Estimated by a model fitted to DFT

Crystal, Theory, Remark, Result
InN(0001)B deposited on KCuO2(110), ML-estimated r2SCAN+rVV10, -, interface separation energy 1.1 J m-2
Cu3Au(100) deposited on AuZn(111), ML-estimated r2SCAN+rVV10, -, interface separation energy 3 J m-2
Cu2CdGeTe4(001) deposited on In4Se3(010), ML-estimated r2SCAN+rVV10, -, interface separation energy 0.3 J m-2
Na(110) on Mo5Si3(101) (W5Si3 structure), ML-estimated r2SCAN+rVV10, "this method has passed no lab check, and failed one on pairs that react", work of interfacial separation per unit area 1.5 J m-2
Pd5B2(100) deposited on SiSe2(100), ML-estimated r2SCAN+rVV10, this method failed a lab check: work of separation, interface separation energy 0.9 J m-2
DyH2(111) deposited on Cu2CdGeTe4(001), ML-estimated r2SCAN+rVV10, this method failed a lab check: work of separation, interface separation energy 1.2 J m-2
Ta3B2(100) deposited on V(100), ML-estimated r2SCAN+rVV10, -, interface separation energy 5.4 J m-2
Pt(111) deposited on PtS(001), ML-estimated r2SCAN+rVV10, this method failed a lab check: work of separation, interface separation energy 1.8 J m-2
Im-3m Fe(110) on F-43m InP(111)B, ML-estimated r2SCAN+rVV10, this method failed a lab check: work of separation, interface separation energy 2.9 J m-2
RuAs2(010) deposited on BiInO3(010), ML-estimated r2SCAN+rVV10, -, interface separation energy 1.1 J m-2
Pa(101) deposited on ZrNi3(0001), ML-estimated r2SCAN+rVV10, -, interface separation energy 4.3 J m-2
Li(111) deposited on AlF3(0001), ML-estimated r2SCAN+rVV10, this method failed a lab check: work of separation, interface separation energy 1.7 J m-2
Sn(100) coating on YOF(0001) (rhombohedral oxyfluoride structure), ML-estimated r2SCAN+rVV10, this method failed a lab check: a work of adhesion's change between two substrates, work of interfacial separation per unit area 0.3 J m-2
SrPd5(0001) deposited on CuTe(001), ML-estimated r2SCAN+rVV10, -, interface separation energy 1.6 J m-2
Sb(0001) deposited on Pd2B(101), ML-estimated r2SCAN+rVV10, -, interface separation energy 1.3 J m-2
Rb2S3(100) deposited on ZnTe(110), ML-estimated r2SCAN+rVV10, -, interface separation energy 0.6 J m-2
Al(001) coating on BN(110) (zinc blende structure), ML-estimated r2SCAN+rVV10, this method failed its lab check, work of interfacial separation per unit area 1.2 J m-2
Ga(010) coating on HfC(110) (rock salt structure), ML-estimated r2SCAN+rVV10, "this method has passed no lab check, and failed one on pairs that react", work of interfacial separation per unit area 3.1 J m-2
NdTe(100) deposited on Pt(100), ML-estimated r2SCAN+rVV10, -, interface separation energy 3.1 J m-2
YAg(111) deposited on NdB6(111), ML-estimated r2SCAN+rVV10, -, interface separation energy 2 J m-2
NiSb(10-11) deposited on FeAl3Si2(100), ML-estimated r2SCAN+rVV10, -, interface separation energy 2.6 J m-2
Te(10-10) deposited on ZrSiO4(100), ML-estimated r2SCAN+rVV10, -, interface separation energy 0.3 J m-2
Ia-3 AgSbF6(110) on R-3c AlF3(10-14), ML-estimated r2SCAN+rVV10, -, interface separation energy 0.8 J m-2
La(111) on Zr-ended SrZrO3(010) (orthorhombic perovskite structure), ML-estimated r2SCAN+rVV10, this method failed a lab check: a work of adhesion's change between two substrates, work of interfacial separation per unit area 1.9 J m-2
PbBrF(001) deposited on TiO2(101) (P42/mnm), ML-estimated r2SCAN+rVV10, -, interface separation energy 0.3 J m-2
TaN(10-10) (P-6m2) deposited on CsS(011), ML-estimated r2SCAN+rVV10, this method failed a lab check: work of separation, interface separation energy 0.5 J m-2
ZrMo2(110) deposited on YAlO3(100), ML-estimated r2SCAN+rVV10, this method failed a lab check: work of separation, interface separation energy 2.3 J m-2
Pm-3m BaNbO3(110) on Fm-3m NaF(100), ML-estimated r2SCAN+rVV10, this method failed a lab check: work of separation, interface separation energy 0.6 J m-2
TiSi2(001) (Cmcm) deposited on AlF3(01-12), ML-estimated r2SCAN+rVV10, this method failed a lab check: work of separation, interface separation energy 0.4 J m-2
Pb(100) deposited on CdP2(010), ML-estimated r2SCAN+rVV10, this method failed a lab check: work of separation, interface separation energy 0.7 J m-2
CaMg2Bi2(10-11) deposited on SnNb2O6(001), ML-estimated r2SCAN+rVV10, -, interface separation energy 1.1 J m-2
Pnma Pt2Ge3(100) on Pm-3m BaNbO3(100), ML-estimated r2SCAN+rVV10, -, interface separation energy 1.6 J m-2